Surrogate-model predictions

1. Pb(111)/BaAgSb(0001) interface: estimated r²SCAN+rVV10 (remark: this method failed a lab check: work of separation) separation work 0.8 J/m2
2. Hf(0001)/La$_2$Si$_2$O$_7$(011) interface: estimated r²SCAN+rVV10 (remark: this method failed a lab check: work of separation) separation work 1.4 J/m2
3. I4/mmm Mn3Ga(001) on P63/mmc Nb2AlC(0001): estimated r²SCAN+rVV10 separation work 4.3 J/m2
4. Cu$_2$SnTe$_3$(101)/Fe$_3$Al$_2$Si$_4$(010) interface: estimated r²SCAN+rVV10 separation work 1.9 J/m2
5. Mo$_3$Ga(110)/HfS$_3$(001) interface: estimated r²SCAN+rVV10 (remark: this method failed a lab check: work of separation) separation work 2.8 J/m2
6. YCu$_5$(0001)/Ag$_3$AsS$_3$(11$\bar{2}$0) interface: estimated r²SCAN+rVV10 (remark: this method failed a lab check: work of separation) separation work 2.1 J/m2
7. SrCaGe(100)/AlN(10$\bar{1}$0) interface: estimated r²SCAN+rVV10 separation work 1.5 J/m2
8. CuS(0001)/Ta$_2$Se(001) interface: estimated r²SCAN+rVV10 separation work 0.6 J/m2
9. WN(0001)/TeO$_2$(110) interface: estimated r²SCAN+rVV10 (remark: this method failed a lab check: work of separation) separation work 3.6 J/m2
10. Si$_2$N$_2$O(110)/KO(111) interface: estimated r²SCAN+rVV10 separation work 1.1 J/m2
11. film of Zn(0001) on GeO$_2$(110) (rutile structure): estimated r²SCAN+rVV10 (remark: this method failed a lab check: a work of adhesion's change between two substrates) ideal work of separation (W$_{sep}$) 0.8 J/m2
12. Y$_2$C$_3$(110)/KInTe$_2$(110) interface: estimated r²SCAN+rVV10 (remark: this method failed a lab check: work of separation) separation work 1.8 J/m2
13. NiSb(10$\bar{1}$1)/rhombohedral MoS$_2$(0001) interface: estimated r²SCAN+rVV10 (remark: this method failed a lab check: work of separation) separation work 1 J/m2
14. Im-3 IrP3(100) on Pna21 BiInO3(110): estimated r²SCAN+rVV10 separation work 1.4 J/m2
15. Ni(001) on TaB(101) (CrB structure): estimated r²SCAN+rVV10 (remark: this method has passed no lab check, and failed one on pairs that react) ideal work of separation (W$_{sep}$) 4.7 J/m2
16. ThS$_2$(011)/BaSe(100) interface: estimated r²SCAN+rVV10 separation work 0.5 J/m2
17. SrAs(10$\bar{1}$0)/BaPdS$_2$(110) interface: estimated r²SCAN+rVV10 separation work 0.8 J/m2
18. MgO(100)/SnSe(111) [Cmcm] interface: estimated r²SCAN+rVV10 separation work 0.4 J/m2
19. Ti(0001) on LaPO4(001) (monazite structure): estimated r²SCAN+rVV10 (remark: this method failed a lab check: a work of adhesion's change between two substrates) ideal work of separation (W$_{sep}$) 1.5 J/m2
20. Cu$_2$CdGeTe$_4$(110)/CsS(101) interface: estimated r²SCAN+rVV10 separation work 0.6 J/m2
21. I23 Bi12GeO20(110) on Pnma GdScO3(001): estimated r²SCAN+rVV10 separation work 1.1 J/m2
22. K$_2$S(111)/rhombohedral Ga$_2$O$_3$(10$\bar{1}$1) interface: estimated r²SCAN+rVV10 separation work 1.4 J/m2
23. Li$_3$Sb(110)/Ba$_2$ZnAs$_2$(010) interface: estimated r²SCAN+rVV10 separation work 0.6 J/m2
24. Nb$_3$Te(100)/Ni$_3$Si(100) interface: estimated r²SCAN+rVV10 separation work 4.3 J/m2
25. PtSn$_2$(111)/Ga$_2$Se$_3$(010) interface: estimated r²SCAN+rVV10 (remark: this method failed a lab check: work of separation) separation work 0.6 J/m2
26. LuIr$_2$(111)/W$_2$C(010) interface: estimated r²SCAN+rVV10 separation work 4.9 J/m2
27. KAuO$_2$(001)/ZnSnSb$_2$(101) interface: estimated r²SCAN+rVV10 separation work 0.5 J/m2
28. P63/mmc Zr(0001) on Pm-3n Nb3Sn(100): estimated r²SCAN+rVV10 separation work 3.7 J/m2
29. P63/mmc Mg(10-10) on Fm-3m YH2(111): estimated r²SCAN+rVV10 separation work 1.2 J/m2
30. VTc(100)/HoS(100) interface: estimated r²SCAN+rVV10 separation work 2.6 J/m2
31. SmRh(110)/Al(111) interface: estimated r²SCAN+rVV10 separation work 2.8 J/m2
32. Ni$_3$N(0001)/PbTi$_3$O$_7$(001) interface: estimated r²SCAN+rVV10 (remark: this method failed a lab check: work of separation) separation work 1.7 J/m2